Task: estimate the ML-r²SCAN result for MgV6N12H4 in P-6c2.
Answer: shear modulus 51 GPa